Properties predicted by machine learning for materials that may not exist

formula	functional	remark	interfacial work of separation [J/m^2]
cubic Ir3Ge7(100) with a cubic niobium nitride (100) overlayer	ML-r2SCAN+rVV10	this method failed a lab check	1.9